# Output of a DFT surrogate

crystal & space group & case & method & remark & result \\
\hline
monolayer PdS2 on Pt(110) & - & - & ML-r2SCAN+rVV10 & - & unrelaxed work of separation 1.8 J/m² \\
NaLiReCl$_{6}$ & P$\bar{3}$1c & (10$\bar{1}$2) surface & ML-DFT (r2SCAN) & - & surface energy 0.2 J/m² \\
interface between TaY and amorphous SiO$_{2}$ & - & - & ML-DFT (r2SCAN) & a learned potential made the glass & unrelaxed work of separation 3.0 J/m² \\
1L-ZrS$_{2}$ supported on Ag(110) & - & - & ML-r2SCAN+rVV10 & - & unrelaxed work of separation 0.9 J/m² \\
SrFe3(P2O7)2 & P21/c & - & ML-r2SCAN+U and HSE06 & - & static permittivity 8 \\
CsInSb$_{2}$ & P4$_{2}$/mnm & - & ML-r2SCAN+rVV10 & - & shear modulus 13 GPa \\
Tl(0001)/olivine-type BeAl$_{2}$O$_{4}$(100) & - & - & ML-r2SCAN+rVV10 with HSE06 band edges & - & electron barrier 4.8 eV \\
CsDyHgTe$_{3}$ & Cmcm & (110) surface & ML-r2SCAN+rVV10 & 4f levels left out & ionization potential 4.0 eV \\